Machine-learning estimates, not calculations

Calculations on orthorhombic CaAg(001) covered by CsCl-type ThTe(110) with surrogate r2SCAN+rVV10 yield a work per unit area to separate the interface into two free surfaces of 1.53 J/m². With surrogate r2SCAN+rVV10, we obtain for orthorhombic PdF4(100) covered by hexagonal ScB2(0001) (remark: this method failed a lab check: work of separation) a work per unit area to separate the interface into two free surfaces of 9.23 J/m². Calculations on orthorhombic BaCl2(100) covered by orthorhombic Pd2B(010) with surrogate r2SCAN+rVV10 (remark: this method failed a lab check: work of separation) yield a work per unit area to separate the interface into two free surfaces of 0.76 J/m². Calculations on cubic NbRuSb(110) covered by tetragonal CuAl2(110) with surrogate r2SCAN+rVV10 (remark: this method failed a lab check: work of separation) yield a work per unit area to separate the interface into two free surfaces of 2.72 J/m². Calculations on P4/mmm Ba2Nb5O9(001) on R-3m LaCuO2(01-12) with surrogate r2SCAN+rVV10 (remark: this method failed a lab check: work of separation) yield a work per unit area to separate the interface into two free surfaces of 1.11 J/m². With surrogate r2SCAN+rVV10, we obtain for cubic GaP(110) covered by cubic LaPt2(110) (remark: this method failed a lab check: work of separation) a work per unit area to separate the interface into two free surfaces of 2.11 J/m². With surrogate r2SCAN+rVV10, we obtain for hexagonal Hf(0001) covered by rock-salt HgPo(110) a work per unit area to separate the interface into two free surfaces of 2.77 J/m². Calculations on Pm-3m TiRu(111) on Pbcn BiVO4(010) with surrogate r2SCAN+rVV10 (remark: this method failed a lab check: work of separation) yield a work per unit area to separate the interface into two free surfaces of 2.49 J/m². With surrogate r2SCAN+rVV10, we obtain for I4/mcm Nb5Si3(101) on P6/mmm BaAg5(0001) a work per unit area to separate the interface into two free surfaces of 2.31 J/m². Calculations on tetragonal CuAl2(110) covered by fcc Ag(111) with surrogate r2SCAN+rVV10 yield a work per unit area to separate the interface into two free surfaces of 2.26 J/m². Calculations on rhombohedral Bi4Se3(0001) covered by hexagonal Mg(0001) with surrogate r2SCAN+rVV10 yield a work per unit area to separate the interface into two free surfaces of 0.56 J/m². With surrogate r2SCAN+rVV10, we obtain for orthorhombic AlTaO4(010) covered by α-V2C(111) (remark: this method failed a lab check: work of separation) a work per unit area to separate the interface into two free surfaces of 2.2 J/m². With surrogate r2SCAN+rVV10, we obtain for tetragonal CuAl2(101) covered by cubic ZrN(100) a work per unit area to separate the interface into two free surfaces of 1.79 J/m². With surrogate r2SCAN+rVV10, we obtain for γ′-Cu3Al(001) covered by bcc Na(100) a work per unit area to separate the interface into two free surfaces of 1.34 J/m². With surrogate r2SCAN+rVV10, we obtain for Pm-3m NdCd(100) on P42/mnm RuO2(101) a work per unit area to separate the interface into two free surfaces of 4.91 J/m². Calculations on cubic KMgF3(100) covered by tetragonal Ta2B(101) with surrogate r2SCAN+rVV10 (remark: this method failed a lab check: work of separation) yield a work per unit area to separate the interface into two free surfaces of 1.03 J/m². Calculations on cubic Ge(100) covered by rhombohedral PdCoO2(01-15) with surrogate r2SCAN+rVV10 (remark: this method failed a lab check: work of separation) yield a work per unit area to separate the interface into two free surfaces of 2.49 J/m². With surrogate r2SCAN+rVV10, we obtain for cubic NaBr(100) covered by fcc Pd(100) (remark: this method failed a lab check: work of separation) a work per unit area to separate the interface into two free surfaces of 0.71 J/m². With surrogate r2SCAN+rVV10, we obtain for cubic LaSn3(111) covered by hexagonal WC(11-20) a work per unit area to separate the interface into two free surfaces of 2.75 J/m². With surrogate r2SCAN+rVV10, we obtain for MAX-phase Zr2InN(0001) covered by tetragonal Ta2Se(001) a work per unit area to separate the interface into two free surfaces of 1.97 J/m². With surrogate r2SCAN+rVV10, we obtain for hexagonal LiO(0001) covered by hexagonal PtSn(10-10) (remark: this method failed a lab check: work of separation) a work per unit area to separate the interface into two free surfaces of 1.67 J/m². Calculations on fluorite-type HgF2(111) covered by cubic RbCl(100) with surrogate r2SCAN+rVV10 yield a work per unit area to separate the interface into two free surfaces of 0.46 J/m². Calculations on monoclinic V2O5(001) covered by tetragonal LuVO4(100) with surrogate r2SCAN+rVV10 yield a work per unit area to separate the interface into two free surfaces of 0.64 J/m². Calculations on cubic Co2MnSi(111) covered by orthorhombic AuSn4(001) with surrogate r2SCAN+rVV10 yield a work per unit area to separate the interface into two free surfaces of 3.14 J/m². With surrogate r2SCAN+rVV10, we obtain for I4/mmm Ba3In2O6(001) on Fd-3m ZnFe2O4(100) a work per unit area to separate the interface into two free surfaces of 1.57 J/m². With surrogate r2SCAN+rVV10, we obtain for cubic AlAs(111)A covered by cubic GaP(111)B a work per unit area to separate the interface into two free surfaces of 2.71 J/m². Calculations on hexagonal ScB2(11-20) covered by cubic ZrIr3(100) with surrogate r2SCAN+rVV10 yield a work per unit area to separate the interface into two free surfaces of 5.43 J/m². With surrogate r2SCAN+rVV10, we obtain for orthorhombic Pd7Se4(010) covered by D022 NbGa3(101) a work per unit area to separate the interface into two free surfaces of 2.87 J/m². Calculations on SiC(100) (F-43m) covered by antiperovskite Ti3InN(100) with surrogate r2SCAN+rVV10 (remark: this method failed a lab check: work of separation) yield a work per unit area to separate the interface into two free surfaces of 5.15 J/m². Calculations on monoclinic ScTaO4(110) covered by tetragonal MnO2(100) with surrogate r2SCAN+rVV10 yield a work per unit area to separate the interface into two free surfaces of 1.46 J/m². With surrogate r2SCAN+rVV10, we obtain for I4/mcm Ta2Ni(110) on P63mc CdSe(10-10) (remark: this method failed a lab check: work of separation) a work per unit area to separate the interface into two free surfaces of 2.4 J/m². With surrogate r2SCAN+rVV10, we obtain for Ga(010) on ZrSi2(001) (C49 structure) (remark: this method has passed no lab check, and failed one on pairs that react) a reversible work per unit area to separate the interface into two free surfaces of 1.97 J/m².